Machine-learning estimates, not calculations

At the ML-predicted r2SCAN+rVV10 level, P-6m2 MoP(10-10) on Pnma BiCuS2(001) (remark: this method failed a lab check: work of separation) shows a work per unit area to separate the interface into two free surfaces of 0.77 J/m2.